Task: estimate the ML-r2SCAN, quasi-harmonic to first order result for Y4Nb6In6SnW [C2].
Answer: direction-averaged linear expansion coefficient αL(300 K) computed with the r2SCAN functional 9 10⁻⁶/K